{"formula": "VSi2 on CdSe(10-10)", "xc": "ML-r2SCAN meta-GGA", "interfacial energy σ [J m⁻²]": 1.61}